Estimates, from a fitted model

Columns: ML-estimated m_e* [m₀]; ML-estimated total thermal conductivity [W/(m K)]; ML-estimated volume per atom [Å³ per atom]
Cu3O7PbS: 8 1.58 12.78
Sr3LaSb3O12: 0.42 1.76 13.90
InTiMgS4: 0.9 1.07 20.9
Cd0.07Hg0.93Te: 0.029 1.06 33.6
La2(CO3)3: 25 2.70 12.55
MoS6Ti2: 0.69 5.6 18.64
SnS0.96Se0.04: 0.26 1.22 24.5
Li4S5Te: 0.60 1.42 19.60
Al6Bi32S21: 0.18 0.66 27.3
CdCl (F-43m, cubic): 0.46 1.39 26.3
InSb0.74As0.26: 0.017 6.2 32.5
CuIn5O8: 0.25 7.2 12.71
SnTe4Y4: 0.41 1.34 31.8
RbNaO: 0.37 1.65 18.82
Be4SeTe3: 0.42 26.7 20.7
Ga5AgTe8: 0.21 1.54 30.3